Estimated by a model fitted to DFT

Crystal, Theory, Ideal work of separation [J m⁻²]
Ta2B(101) on an In(110) substrate, estimated r2SCAN+rVV10, 2.8
KMgF3(100) on a LaCuOS(102) substrate, estimated r2SCAN+rVV10, 0.91
P-3m1 Ni2In3(0001) on Pbam Y4C5(010), estimated r2SCAN+rVV10, 2.26
MgAu(100) on a Ta(111) substrate, estimated r2SCAN+rVV10, 3.53